formula	space group	theory	result
Ba3Ti3O6(GaO3)2	P31m	ML-G0W0 with spin-orbit coupling	estimated bandgap energy 4.69 eV
Cd2Pd3O8	P3m1	ML-r2SCAN meta-GGA	optical permittivity ε_opt 7.96